Machine-learning estimates, not calculations

| Compound | Case | Functional | Result |
|---|---|---|---|
| α-Al2O3 | Si on Al's site next to interstitial Cu | ML-estimated HSE06 | binding energy (positive if they attract) (between neutral defects) 3.42 eV |
| ZrO2 | diffusing B interstitials [-1], tetragonal | ML-predicted r2SCAN | hopping barrier for long-range diffusion 1.62 eV |
| quartz-type GeO2 | B in interstitial configuration, q = +3 | ML-estimated r2SCAN | energy barrier for diffusion (excluding formation) 0.83 eV |
| HfZrO4 | interstitially diffusing P, q = +3, ordered ferroelectric | estimated r2SCAN | migration barrier 1.45 eV |